Machine-learning estimates for possibly hypothetical materials (not calculations).

ZnAl2O4 in Fd-3m, Al on Zn's site by ML-DD-RSH-CAM (remark: further charges may be stable) → trap level E<sub>t</sub> − E<sub>v</sub> (1+/0) 7.8 eV
silicon(IV) selenide in No. 72, Br replacing Se (Br<sub>Se</sub>) by ML-HSE06 (remark: further charges may be stable) → trap level E<sub>t</sub> − E<sub>v</sub> (1+/0) 1.6 eV
AlCsAs<sub>2</sub>O<sub>7</sub> in No. 2, Cs-on-Al antisite (Cs<sub>Al</sub>) by ML-DD-RSH-CAM (remark: further charges may be stable) → trap level E<sub>t</sub> − E<sub>v</sub> (1+/0) 2.7 eV
CaCd2O3 in R-3m, O vacancy by ML-r2SCAN with HSE06 band edges (remark: further charges may be stable) → trap level E<sub>t</sub> − E<sub>v</sub> (1+/0) 2.1 eV
zinc pyrovanadate in No. 15, Al replacing Zn (Al<sub>Zn</sub>) by ML-HSE06 (remark: further charges may be stable) → trap level E<sub>t</sub> − E<sub>v</sub> (1+/0) 3.1 eV
Ag2Mo2S7 in P-1, S vacancy by ML-DD-RSH-CAM (remark: further charges may be stable) → trap level E<sub>t</sub> − E<sub>v</sub> (1+/0) 0.5 eV
Cd<sub>2</sub>GeSiP<sub>4</sub> in No. 82, Sb replacing Ge (Sb<sub>Ge</sub>) by ML-r2SCAN with HSE06 band edges (remark: further charges may be stable) → trap level E<sub>t</sub> − E<sub>v</sub> (1+/0) 1.6 eV
MgRbBO<sub>3</sub> in No. 14, O monovacancy (V<sub>O</sub>) by ML-HSE06 (remark: further charges may be stable) → trap level E<sub>t</sub> − E<sub>v</sub> (1+/0) 3.0 eV
Bi<sub>4</sub>Au<sub>3</sub>Y<sub>3</sub> in No. 220, interstitial H atom (H<sub>i</sub>) by ML-r2SCAN with HSE06 band edges (remark: further charges may be stable) → trap level E<sub>t</sub> − E<sub>v</sub> (1+/0) 0.7 eV
hafnium dioxide in No. 61, Si replacing Hf (Si<sub>Hf</sub>) by ML-r2SCAN with HSE06 band edges (remark: further charges may be stable) → trap level E<sub>t</sub> − E<sub>v</sub> (1+/0) 1.0 eV
discandium trisulfide in No. 2, Al replacing Sc (Al<sub>Sc</sub>) by ML-r2SCAN with HSE06 band edges (remark: further charges may be stable) → trap level E<sub>t</sub> − E<sub>v</sub> (1+/0) 0.0 eV
Zn2SnO4 in P4122, Sb on Sn's site by ML-r2SCAN with HSE06 band edges (remark: further charges may be stable) → trap level E<sub>t</sub> − E<sub>v</sub> (1+/0) 3.3 eV
indium(II) selenide in No. 12, Br replacing Se (Br<sub>Se</sub>) by ML-HSE06 (remark: further charges may be stable) → trap level E<sub>t</sub> − E<sub>v</sub> (1+/0) 1.6 eV
SnIn<sub>2</sub>ZnP<sub>4</sub> in No. 121, Sb replacing Sn (Sb<sub>Sn</sub>) by ML-HSE06 (remark: further charges may be stable) → trap level E<sub>t</sub> − E<sub>v</sub> (1+/0) 1.3 eV
Nb<sub>3</sub>Sb<sub>2</sub>Te<sub>5</sub> in No. 217, I replacing Te (I<sub>Te</sub>) by ML-HSE06 (remark: further charges may be stable) → trap level E<sub>t</sub> − E<sub>v</sub> (1+/0) 1.2 eV
Ga4SiO8 in C2/m, Cr on Ga's site by ML-r2SCAN with HSE06 band edges (remark: further charges may be stable) → trap level E<sub>t</sub> − E<sub>v</sub> (1+/0) 1.6 eV
La4Si2O7Se3 in I41/amd, Br on Se's site by ML-r2SCAN with HSE06 band edges (remark: further charges may be stable) → trap level E<sub>t</sub> − E<sub>v</sub> (1+/0) 3.3 eV
Ba<sub>5</sub>P<sub>2</sub>O<sub>2</sub> in No. 46, P self-interstitial (P<sub>i</sub>) by ML-r2SCAN with HSE06 band edges (remark: further charges may be stable) → trap level E<sub>t</sub> − E<sub>v</sub> (1+/0) 0.6 eV
corundum-type indium sulphide, Sn replacing In (Sn<sub>In</sub>) by ML-HSE06 (remark: further charges may be stable) → trap level E<sub>t</sub> − E<sub>v</sub> (1+/0) 1.4 eV
bismuth(III) iodide in No. 148, interstitial Li atom (Li<sub>i</sub>) by ML-r2SCAN+rVV10 with HSE06 band edges (remark: further charges may be stable) → trap level E<sub>t</sub> − E<sub>v</sub> (1+/0) 2.6 eV
GaMnAg<sub>2</sub>N<sub>4</sub> in No. 164, Ag-on-Mn antisite (Ag<sub>Mn</sub>) by ML-r2SCAN with HSE06 band edges (remark: further charges may be stable) → trap level E<sub>t</sub> − E<sub>v</sub> (1+/0) 0.5 eV
Bi2TeS2 in R3m, Br on Te's site by ML-DD-RSH-CAM (remark: further charges may be stable) → trap level E<sub>t</sub> − E<sub>v</sub> (1+/0) 1.1 eV
SnSrF<sub>4</sub> in No. 36, Sr self-interstitial (Sr<sub>i</sub>) by ML-DD-RSH-CAM (remark: further charges may be stable) → trap level E<sub>t</sub> − E<sub>v</sub> (1+/0) 4.9 eV
Ca6SnO8 in Fm-3m, Al on Sn's site by ML-HSE06 (remark: further charges may be stable) → trap level E<sub>t</sub> − E<sub>v</sub> (1+/0) 0.9 eV